Estimates, from a fitted model

For each compound: ML-estimated longitudinal sound velocity [km/s]; ML-estimated Young's modulus [GPa]; ML-estimated enthalpy of formation [eV/atom]; ML-estimated melting temperature T_m [kelvins]
PrP2Rh2 is 5.6, 201, -1.16, 1892
MgP is 6.9, 93, -0.68, 1467
Ba12YP6IO4 is 3.78, 54, -1.90, 1650